| Formula | Space group | System | Functional | Remark | Result |
|---|---|---|---|---|---|
| MgAl₂O₄(111) slab | Fd3̄m | from the bulk band edges | ML-r2SCAN+U | - | E_vac − E_VBM 4.61 eV |
| Ru₂HfIn(102) slab | P4/mmm | - | ML-r²SCAN | - | surface energy γ 2.10 J/m2 |
| RaTiF₆ | Fm3̄m | - | ML-r²SCAN | - | predicted bandgap energy 5.50 eV |
| ScBO₃/4H-SiC gate stack | - | - | ML-r2SCAN with hybrid band edges | a learned potential made the glass; this method failed a lab check | conduction band step from the semiconductor to the insulator 1.54 eV |
| face-centered cubic Pd | - | dilute solid solution of silver | ML-r²SCAN | - | impurity solution energy relative to its pure element -0.01 eV |
| Y₇Ag₃F₂₆ | I4̄3d | - | ML-r2SCAN+U and HSE06 | - | low-frequency dielectric constant 11.8 |
| YTi2Fe3 | P-6m2 | (0001) surface | ML-r²SCAN | - | surface energy γ 1.76 J/m2 |
| NiMn gate electrode on ZrO₂ | - | - | ML-r²SCAN | a learned potential made the glass; this method failed a lab check | effective gate work function φ_m,eff 4.26 eV |